Machine-learning estimates for known or invented materials.

Fd-3m SrPd2(100) on I41/a CaMoO4(001) | ML-r²SCAN+rVV10 (remark: this method failed a lab check) | work of separation per unit area: 1.04 J/m2
cubic LuNiSb(110)/rhombohedral KPrS₂(101̄4) | ML-r²SCAN+rVV10 (remark: this method failed a lab check) | work of separation per unit area: 0.90 J/m2
fcc Cu(100)/orthorhombic YGe₃(001) | ML-r²SCAN+rVV10 (remark: this method failed a lab check) | work of separation per unit area: 2.46 J/m2
cubic NaBr(100)/cubic Mg₂Sn(110) | ML-r²SCAN+rVV10 (remark: this method failed a lab check) | work of separation per unit area: 0.34 J/m2
tetragonal MgF₂(100)/cubic GeTe(111) | ML-r²SCAN+rVV10 (remark: this method failed a lab check) | work of separation per unit area: 0.17 J/m2
P63/mmc TiSe(10-10) on P213 RhSi(100) | ML-r²SCAN+rVV10 (remark: this method failed a lab check) | work of separation per unit area: 1.46 J/m2
bcc W(100)/tetragonal BaMoO₄(101) | ML-r²SCAN+rVV10 (remark: this method failed a lab check) | work of separation per unit area: 1.28 J/m2
perovskite YScO₃(100)/monoclinic Ta₂Te₃(201̄) | ML-r²SCAN+rVV10 (remark: this method failed a lab check) | work of separation per unit area: 0.37 J/m2